# Output of a DFT surrogate for real and hypothetical materials

junction between In<sub>0.5</sub>Ga<sub>0.5</sub>P and In<sub>0.3125</sub>Al<sub>0.6875</sub>P on AlP(001) / ML-HSE06 + spin-orbit coupling (remark: this method failed a lab check) / conduction band lineup (second layer measured from the first layer) -0.3 eV
junction between AlAs<sub>0.375</sub>P<sub>0.625</sub> and In<sub>0.25</sub>Al<sub>0.75</sub>As on GaAs(001) / ML-HSE06 + spin-orbit coupling (remark: this method failed a lab check) / conduction band lineup (second layer measured from the first layer) 0.4 eV
junction between In<sub>0.25</sub>Ga<sub>0.75</sub>P and In<sub>0.25</sub>Al<sub>0.375</sub>Ga<sub>0.375</sub>Sb on GaAs(110) / ML-HSE06 + spin-orbit coupling (remark: this method failed a lab check) / conduction band lineup (second layer measured from the first layer) -0.3 eV
junction between In<sub>0.1875</sub>Ga<sub>0.8125</sub>As<sub>0.9375</sub>Sb<sub>0.0625</sub> and Al<sub>0.5</sub>Ga<sub>0.5</sub>Sb on GaSb(001) / ML-HSE06 + spin-orbit coupling (remark: this method failed a lab check) / conduction band lineup (second layer measured from the first layer) 1.2 eV
junction between In<sub>0.875</sub>Ga<sub>0.125</sub>P and GaP<sub>0.625</sub>Sb<sub>0.375</sub> on InAs<sub>0.375</sub>P<sub>0.625</sub>(001) / ML-HSE06 + spin-orbit coupling (remark: this method failed a lab check) / conduction band lineup (second layer measured from the first layer) 0.2 eV
In0.6875Ga0.3125As0.1875P0.8125/Al0.875Ga0.125As on GaAs(001) / ML-HSE06 + spin-orbit coupling (remark: this method failed a lab check) / conduction band lineup (second layer measured from the first layer) 0.3 eV
junction between Al<sub>0.125</sub>Ga<sub>0.875</sub>N and In<sub>0.25</sub>Al<sub>0.625</sub>Ga<sub>0.125</sub>N on GaN(0001) / ML-HSE06 + spin-orbit coupling (remark: this method failed a lab check) / conduction band lineup (second layer measured from the first layer) -0.2 eV
junction between InAs<sub>0.125</sub>P<sub>0.875</sub> and GaAs<sub>0.5</sub>Sb<sub>0.5</sub> on GaSb(001) / ML-HSE06 + spin-orbit coupling (remark: this method failed a lab check) / conduction band lineup (second layer measured from the first layer) 0.0 eV
junction between InAs<sub>0.375</sub>P<sub>0.625</sub> and GaAs<sub>0.0625</sub>Sb<sub>0.9375</sub> on GaP(110) / ML-HSE06 + spin-orbit coupling (remark: this method failed a lab check) / conduction band lineup (second layer measured from the first layer) 0.3 eV
junction between Al<sub>0.3125</sub>Ga<sub>0.6875</sub>As<sub>0.6875</sub>Sb<sub>0.3125</sub> and In<sub>0.125</sub>Ga<sub>0.875</sub>As on GaAs<sub>0.4375</sub>Sb<sub>0.5625</sub>(001) / ML-HSE06 + spin-orbit coupling (remark: this method failed a lab check) / conduction band lineup (second layer measured from the first layer) -0.5 eV
junction between Zn<sub>0.0625</sub>Cd<sub>0.9375</sub>Te and MgTe on CdTe(110) / ML-HSE06 + spin-orbit coupling (remark: this method failed a lab check) / conduction band lineup (second layer measured from the first layer) 1.0 eV
junction between In<sub>0.5</sub>Ga<sub>0.5</sub>As<sub>0.9375</sub>Sb<sub>0.0625</sub> and Al<sub>0.375</sub>Ga<sub>0.625</sub>As<sub>0.875</sub>Sb<sub>0.125</sub> on InP(001) / ML-HSE06 + spin-orbit coupling (remark: this method failed a lab check) / conduction band lineup (second layer measured from the first layer) 0.6 eV